{"formula": "As8 In7 O11 Ru8", "sg": "#129", "xc": "ML-DFT (r2SCAN)", "spectral reflectance R(λ) at 650 nm [%]": 37}
{"formula": "Hf2 Pt5 Rh4 Ti1 Zn1", "sg": "#146", "xc": "ML-DFT (r2SCAN)", "imaginary part of the interband dielectric function at 1.5 eV": 28}
{"formula": "Al1 B6 Mn4 Mo9 Pr5", "sg": "#160", "xc": "ML-DFT (r2SCAN)", "wavelength at the reflectance minimum [nm]": 502}
{"formula": "B1 O3 Pd1", "sg": "#65", "xc": "ML-DFT (r2SCAN)", "net magnetization [Bohr magnetons per atom]": 0.00}
{"formula": "Al7 La4 Mg1 Pt5", "sg": "#123", "xc": "ML-DFT (r2SCAN)", "ρλ product along the best axis [×10⁻¹⁶ Ω m²]": 12}
{"formula": "Ba1 O5 Sr2 Ti1", "sg": "#71", "xc": "ML-r2SCAN shifted to the HSE06 gap", "static refractive index n(0)": 2.0}
{"formula": "F6 Fr2 Pb1", "sg": "#164", "xc": "ML-DFT (r2SCAN)", "F_vib including zero-point energy at 1000 K [meV per atom]": -433}
{"formula": "Cu1 Hg1 Mg1 O5 Zn1", "sg": "#12", "xc": "ML-r2SCAN+rVV10", "spontaneous magnetization [T]": 0.01}